All results below come from a machine-learned surrogate that estimates what the named method would give; none is a calculation or measurement. Some random noise has been added.

The surrogate r2SCAN data give the work of separation after relaxation for the Sn (100)/Mo-terminated cubic perovskite-type SrMoO3 (001) junction incorporating an amount of F equivalent to 1.20 ML (remark: not checked against measurements) as 0.92 J m-2.
Q: What is the surrogate r²SCAN+rVV10 relaxed work of adhesion for Ti-terminated 211 MAX-type Ti2AlC (0001) coated with TiN (001), with O at 7.2 atoms per nm² at the boundary (remark: this method has passed no lab check, and failed one on pairs that react)? A: about 1.3 J m-2.
When the Ag (111)/β-YF3-type YF3 (001) boundary decorated with 8.0 atoms/nm² of Cl (remark: this method failed a lab check: a work of adhesion's change between two substrates) is treated with surrogate r²SCAN+rVV10, the work of separation is about 0.3 J m-2.
Property: relaxed film-substrate work of separation; system: a layer of Rh (111) on a substrate of rutile-type IrO2 (110) with 2/3 ML of B sandwiched between them (remark: this method has passed no lab check, and failed one on pairs that react); surrogate r²SCAN+rVV10 value: about 4.2 J m-2.
Modelling Bi (0001) bonded to fluorite-type CoSi2 (110) with Cr at a dose of 5.0e14 cm^-2 in between (remark: this method has passed no lab check, and failed one on pairs that react) with surrogate r²SCAN+rVV10, one finds that the relaxed separation work (lower of the values for leaving the impurity on the film or on the substrate) is about 1.3 J m-2.
What does surrogate r2SCAN give for the relaxed interfacial work of separation of an overlayer of Ir (001) on lithium niobate-type LiTaO3 (10-10) with 0.80 ML of B at the buried interface (remark: not checked against measurements)? 1.9 J m-2.
